Estimated by a model fitted to DFT

{"compound": "TmTl(100) (Pm-3m) deposited on Si3N4(10-10) (P63/m)", "method": "ML-estimated r2SCAN+rVV10", "remark": "this method failed a lab check: work of separation", "work of separation [J/m²]": 3.39}
{"compound": "PrMg(110) (Pm-3m) deposited on MoN(10-10) (P63mc)", "method": "ML-estimated r2SCAN+rVV10", "work of separation [J/m²]": 3.04}
{"compound": "I4/mcm TlInSe2(211) on P-3m1 MgBe2N2(10-11)", "method": "ML-estimated r2SCAN+rVV10", "work of separation [J/m²]": 0.45}
{"compound": "P63/mmc Nb2GaC(0001) on R-3c LaCuO3(11-20)", "method": "ML-estimated r2SCAN+rVV10", "work of separation [J/m²]": 6.37}
{"compound": "Cu3Au(111) (Pm-3m) deposited on Pt2B(10-10) (P63/mmc)", "method": "ML-estimated r2SCAN+rVV10", "work of separation [J/m²]": 2.88}
{"compound": "NbSi2(0001) (P6222) deposited on CdS(0001)A (P63mc)", "method": "ML-estimated r2SCAN+rVV10", "remark": "this method failed a lab check: work of separation", "work of separation [J/m²]": 1.39}
{"compound": "HfB2(0001) (P6/mmm) deposited on MgI2(0001) (P-3m1)", "method": "ML-estimated r2SCAN+rVV10", "remark": "this method failed a lab check: work of separation", "work of separation [J/m²]": 0.45}
{"compound": "CdP2(100) (Pna21) deposited on Cu2ZnGeS4(110) (I-42m)", "method": "ML-estimated r2SCAN+rVV10", "work of separation [J/m²]": 0.72}
{"compound": "Pnma IrSi(011) on P42/mnm ZnF2(101)", "method": "ML-estimated r2SCAN+rVV10", "remark": "this method failed a lab check: work of separation", "work of separation [J/m²]": 0.9}
{"compound": "PdHg(101) (P4/mmm) deposited on InSb(110) (F-43m)", "method": "ML-estimated r2SCAN+rVV10", "remark": "this method failed a lab check: work of separation", "work of separation [J/m²]": 1.15}
{"compound": "TiRu(110) (Pm-3m) deposited on IrO2(101) (P42/mnm)", "method": "ML-estimated r2SCAN+rVV10", "work of separation [J/m²]": 5.04}
{"compound": "Ge(110) (Fd-3m) deposited on YScO3(100) (Pnma)", "method": "ML-estimated r2SCAN+rVV10", "work of separation [J/m²]": 1.27}
{"compound": "ZrTe(10-10) (P-6m2) deposited on LaZn5(0001) (P6/mmm)", "method": "ML-estimated r2SCAN+rVV10", "work of separation [J/m²]": 1}
{"compound": "interface between Mg(0001) and CuAl2-type Ta2Si(101)", "method": "ML-estimated r2SCAN+rVV10", "remark": "this method has passed no lab check, and failed one on pairs that react", "work of separation [J/m²]": 2.22}
{"compound": "V2GaC(0001) (P63/mmc) deposited on Mo(110) (Im-3m)", "method": "ML-estimated r2SCAN+rVV10", "work of separation [J/m²]": 5.83}
{"compound": "Rh(100) (Fm-3m) deposited on Ru2B3(10-12) (P63/mmc)", "method": "ML-estimated r2SCAN+rVV10", "work of separation [J/m²]": 4.89}